Estimated by a model fitted to DFT

{"formula": "fcc Ag (110)/rhombohedral KSmS2 (10-14) interface", "xc": "ML-estimated r2SCAN+rVV10", "remark": "this method failed a lab check: work of separation", "work of separation per unit area [J/m^2]": 0.91}
{"formula": "tetragonal TiAl (101)/hexagonal LaZn5 (11-21) interface", "xc": "ML-estimated r2SCAN+rVV10", "work of separation per unit area [J/m^2]": 2.73}
{"formula": "tetragonal K2HgO2 (001)/cubic CsH (100) interface", "xc": "ML-estimated r2SCAN+rVV10", "work of separation per unit area [J/m^2]": 0.24}
{"formula": "hexagonal WC (11-20)/hexagonal MoN (11-20) interface", "xc": "ML-estimated r2SCAN+rVV10", "work of separation per unit area [J/m^2]": 5.91}
{"formula": "tetragonal Ni2B (101)/tetragonal WB (001) interface", "xc": "ML-estimated r2SCAN+rVV10", "work of separation per unit area [J/m^2]": 4.55}
{"formula": "cubic TiIr3 (100)/cubic YMg (100) interface", "xc": "ML-estimated r2SCAN+rVV10", "work of separation per unit area [J/m^2]": 4.65}
{"formula": "B2 VTc (111)/rhombohedral Al2O3 (0001) interface", "xc": "ML-estimated r2SCAN+rVV10", "remark": "this method failed a lab check: work of separation", "work of separation per unit area [J/m^2]": 2.15}
{"formula": "cubic Ti2C (111)/fcc Al (111) interface", "xc": "ML-estimated r2SCAN+rVV10", "work of separation per unit area [J/m^2]": 3.71}
{"formula": "tetragonal MoSi2 (101)/cubic GaP (110) interface", "xc": "ML-estimated r2SCAN+rVV10", "remark": "this method failed a lab check: work of separation", "work of separation per unit area [J/m^2]": 1.78}
{"formula": "P4/mbm Nb3B2(100) on P-6m2 NbN(10-10)", "xc": "ML-estimated r2SCAN+rVV10", "work of separation per unit area [J/m^2]": 3.44}
{"formula": "rhombohedral InSe (0001)/tetragonal LaOF (101) interface", "xc": "ML-estimated r2SCAN+rVV10", "work of separation per unit area [J/m^2]": 0.38}
{"formula": "interface between Cd (0001) and scheelite-structured CaMoO4 (001)", "xc": "ML-estimated r2SCAN+rVV10", "remark": "this method failed a lab check: a work of adhesion's change between two substrates", "interface separation energy [J/m^2]": 0.38}
{"formula": "tetragonal BiOCl (001)/orthorhombic Sr2Sn (001) interface", "xc": "ML-estimated r2SCAN+rVV10", "work of separation per unit area [J/m^2]": 0.7}
{"formula": "tetragonal TaMoN (001)/tetragonal NbP (001) interface", "xc": "ML-estimated r2SCAN+rVV10", "work of separation per unit area [J/m^2]": 2.71}
{"formula": "TiSi2 (001) [Fddd]/cubic BeS (110) interface", "xc": "ML-estimated r2SCAN+rVV10", "remark": "this method failed a lab check: work of separation", "work of separation per unit area [J/m^2]": 0.83}
{"formula": "fcc Al (100)/hexagonal Y5Ge3 (10-10) interface", "xc": "ML-estimated r2SCAN+rVV10", "work of separation per unit area [J/m^2]": 2.23}
{"formula": "C49 ZrSi2 (001)/cubic GaP (110) interface", "xc": "ML-estimated r2SCAN+rVV10", "remark": "this method failed a lab check: work of separation", "work of separation per unit area [J/m^2]": 1.26}
{"formula": "trigonal CaMg2Sb2 (0001)/rock-salt KH (110) interface", "xc": "ML-estimated r2SCAN+rVV10", "work of separation per unit area [J/m^2]": 0.82}
{"formula": "orthorhombic BaBr2 (001)/cubic PbS (111) interface", "xc": "ML-estimated r2SCAN+rVV10", "work of separation per unit area [J/m^2]": 0.3}
{"formula": "cubic V3Si (100)/rock-salt CdO (100) interface", "xc": "ML-estimated r2SCAN+rVV10", "remark": "this method failed a lab check: work of separation", "work of separation per unit area [J/m^2]": 2.63}
{"formula": "cubic MgAu (100)/orthorhombic RuB2 (001) interface", "xc": "ML-estimated r2SCAN+rVV10", "work of separation per unit area [J/m^2]": 2.74}
{"formula": "hexagonal C (0001)/orthorhombic In4Se3 (010) interface", "xc": "ML-estimated r2SCAN+rVV10", "remark": "this method failed a lab check: work of separation", "work of separation per unit area [J/m^2]": 0.2}
{"formula": "P6/mmm YSi2(11-20) on F-43m CdS(111)B", "xc": "ML-estimated r2SCAN+rVV10", "remark": "this method failed a lab check: work of separation", "work of separation per unit area [J/m^2]": 1.16}
{"formula": "hexagonal TaSi2 (0001)/tetragonal Ca4As2O (101) interface", "xc": "ML-estimated r2SCAN+rVV10", "remark": "this method failed a lab check: work of separation", "work of separation per unit area [J/m^2]": 1.62}
{"formula": "wurtzite-derived Zn2PN3 (100)/orthorhombic PtF4 (100) interface", "xc": "ML-estimated r2SCAN+rVV10", "work of separation per unit area [J/m^2]": 1.18}
{"formula": "R-3m NaTmS2(10-14) on P4/nmm ThOS(001)", "xc": "ML-estimated r2SCAN+rVV10", "work of separation per unit area [J/m^2]": 1}
{"formula": "Pm-3m NbIr3(111) on P-62m Pd2Si(11-21)", "xc": "ML-estimated r2SCAN+rVV10", "work of separation per unit area [J/m^2]": 4.22}
{"formula": "cubic LaNi2 (111)/tetragonal HfO2 (100) interface", "xc": "ML-estimated r2SCAN+rVV10", "remark": "this method failed a lab check: work of separation", "work of separation per unit area [J/m^2]": 1.83}
{"formula": "Pnma CoB(001) on Fd-3m LaNi2(111)", "xc": "ML-estimated r2SCAN+rVV10", "work of separation per unit area [J/m^2]": 3.53}
{"formula": "TaN (11-20) [P-62m]/fcc Pd (111) interface", "xc": "ML-estimated r2SCAN+rVV10", "work of separation per unit area [J/m^2]": 2.45}
{"formula": "hexagonal Ho (10-10)/cubic RbF (100) interface", "xc": "ML-estimated r2SCAN+rVV10", "remark": "this method failed a lab check: work of separation", "work of separation per unit area [J/m^2]": 0.63}
{"formula": "interface between Rh (001) and rock salt-structured VN (110)", "xc": "ML-estimated r2SCAN+rVV10", "remark": "this method has passed no lab check, and failed one on pairs that react", "interface separation energy [J/m^2]": 4.1}